These calculated values have been blurred a little, so none is exact

rhombohedral LaAlO3, vacant Al site beside F on the O site by approximate HSE06 (remark: the host may rearrange around F_O–v_Al(+1)) -> fixed-charge binding energy for F_O(+1) + v_Al(0) → F_O–v_Al(+1) 0.69 eV
baddeleyite-type HfO2, Ti_Hf-V_O complex by approximate HSE06 -> binding energy (positive if they attract) (Ti_Hf(0) + v_O(+2) → Ti_Hf–v_O(+2)) 0.86 eV
tungstenite (WS2) [P63/mmc], complex of C in place of one S atom and C on the S site by approximate HSE06 -> binding energy evaluated at mid-gap 0.65 eV
bulk 2H-WSe2, 1NN complex of a vacancy on the Se sublattice with an empty W lattice site by approximate HSE06 (remark: v_Se–v_W(-3) may not be converged) -> binding energy (positive if they attract) (v_Se(-1) + v_W(-2) → v_Se–v_W(-3)) 1.55 eV
silicon, substitutional As on the Si sublattice next to interstitial O by approximate HSE06 -> binding energy for all-neutral constituents 0.46 eV
germanium, V_Ge-O_i complex by approximate HSE06 -> binding energy with the Fermi level at mid-gap 1.16 eV
zinc-blende BAs, As_B-Si_B pair by approximate HSE06 -> E_B (neutral) 0.23 eV
monoclinic ZrO2, substitutional Ga on the Zr site with one C atom in place of a host O atom as its nearest neighbour by approximate HSE06 -> binding energy of the pair in charge state +1 2.35 eV
SiGe, ordered as zinc blende (the real alloy is random), As on Si's site next to interstitial O by approximate HSE06 (remark: As_Si–O_i(+1) can rearrange into a lower defect) -> binding energy, neutral complex from neutral partners -0.06 eV
cubic Y2O3 [Ia-3], F_O substitutional defect paired with substitutional Ge on the Y site at nearest-neighbour distance by approximate HSE06 (remark: some electrons of F_O–Ge_Y(-4) may be the host's own; the host may rearrange around F_O–Ge_Y(-4); some electrons of Ge_Y(-3) may be the host's own) -> binding energy (positive if they attract) (Fermi level at the conduction band's bottom) 0.85 eV
wurtzite ZnO, Mg_Zn substitutional defect directly beside F on the O sublattice by approximate HSE06 -> binding energy for all-neutral constituents -0.12 eV
bixbyite In2O3 [Ia-3], In vacancy beside Si substituting for In by approximate HSE06 (remark: the host may rearrange around Si_In–v_In(+2); the host may rearrange around v_In(+1)) -> binding energy of the +2 complex 1.63 eV
theta-Al2O3, N_O-V_O pair by approximate HSE06 -> binding energy (positive if they attract) (N_O(-1) + v_O(0) → N_O–v_O(-1)) 0.55 eV
hexagonal BN, N on the B sublattice with C on the B sublattice as its nearest neighbour by approximate HSE06 -> pair binding energy (C_B(+1) + N_B(0) → C_B–N_B(+1)) -0.25 eV
zinc-blende InP [F-43m], C on the P sublattice in the first coordination shell of Zn occupying one In site by approximate HSE06 -> binding energy with pair and constituents neutral -0.07 eV
zinc-blende CdTe, Ag on Cd's site next to P on Te's site by approximate HSE06 (remark: the host may rearrange around Ag_Cd–P_Te(0); the host may rearrange around P_Te(+1)) -> energy released by the reaction Ag_Cd(-1) + P_Te(+1) → Ag_Cd–P_Te(0) 0.53 eV
Hf0.5Zr0.5O2 in hafnia's polar orthorhombic form, with Hf and Zr in alternate (001) planes, Mg on Hf's site next to Ti on Hf's site by approximate HSE06 -> binding energy associated with Mg_Hf(-2) + Ti_Hf(-2) → Mg_Hf–Ti_Hf(-4) -0.51 eV
wurtzite GaN, Mn replacing a Ga atom next to substitutional Si on the Ga sublattice by approximate HSE06 -> binding energy (positive if they attract) (Mn_Ga(0) + Si_Ga(+1) → Mn_Ga–Si_Ga(+1)) 0.11 eV
cuprite Cu2O, complex of chlorine in place of one oxygen atom and a nitrogen atom occupying an oxygen site by approximate HSE06 (remark: Cl_O–N_O can rearrange into a lower defect) -> binding energy for all-neutral constituents 1.98 eV
beta-Si3N4 [P63/m], first-neighbour pair formed by a single N vacancy and one Hf atom in place of a host Si atom by approximate HSE06 -> energy released by the reaction Hf_Si(-1) + v_N(-1) → Hf_Si–v_N(-2) 2.7 eV
hexagonal La2O3 [P-3m1], first-neighbour pair formed by an empty La lattice site and an empty O lattice site by approximate HSE06 -> binding energy (positive if they attract) (v_La(-3) + v_O(+1) → v_La–v_O(-2)) 0.59 eV
zinc-blende GaAs [F-43m], complex of As replacing a Ga atom and a Ga_As substitution by approximate HSE06 -> binding energy in the neutral charge state 2.18 eV
rutile SnO2 [P42/mnm], F on O's site next to N on O's site by approximate HSE06 -> pair binding energy at total charge 0 0.69 eV
zinc-blende GaSb, one Zn atom in place of a host Ga atom in the first coordination shell of substitutional Zn on the Ga site by approximate HSE06 -> pair binding energy (Zn_Ga(-1) + Zn_Ga(-1) → Zn_Ga–Zn_Ga(-2)) -0.27 eV
crystalline InGaZnO4, with Ga and Zn ordered in rows, complex of N substituting for O and a Ga vacancy by approximate HSE06 (remark: the host may rearrange around N_O–v_Ga(+1); the host may rearrange around v_Ga(0); v_Ga can rearrange into a lower defect) -> charge-conserving binding energy for N_O(+1) + v_Ga(0) → N_O–v_Ga(+1) 5.52 eV
cubic ZnTe, V_Te defect next to Al on the Zn sublattice by approximate HSE06 (remark: the host may rearrange around Al_Zn–v_Te(-1); Al_Zn–v_Te can rearrange into a lower defect; v_Te can rearrange into a lower defect) -> defect-pair binding energy for Al_Zn(+1) + v_Te(0) + 2 e⁻ → Al_Zn–v_Te(-1) 2.04 eV
alpha-quartz SiO2 [P3221], interstitial Cu and Ga on the Si sublattice side by side by approximate HSE06 -> binding energy, neutral complex from neutral partners 6.59 eV
4H-SiC, nearest-neighbour pair of one C atom in an interstitial position and the Sc_Si substitutional defect by approximate HSE06 (remark: Sc_Si–C_i(+3) can rearrange into a lower defect; Sc_Si–C_i(+3) may not be converged) -> binding energy (positive if they attract) (Sc_Si(0) + C_i(+2) + h⁺ → Sc_Si–C_i(+3)) 1.31 eV
sinoite (Si2N2O), nearest-neighbor pair of the Si vacancy and substitutional F on the O sublattice by approximate HSE06 (remark: v_Si(-3) may not be converged; v_Si can rearrange into a lower defect) -> fixed-charge binding energy (q = -2) 4.7 eV
wurtzite AlN, Li_Al-V_N pair by approximate HSE06 -> E_B (neutral) 5.36 eV
hafnon (HfSiO4), substitutional N on the O sublattice next to a vacancy on the O site by approximate HSE06 -> fixed-charge binding energy (q = -1) 0.17 eV
β-Ga2O3, interstitial H adjacent to the S_O substitutional defect by approximate HSE06 -> neutral binding energy 0.14 eV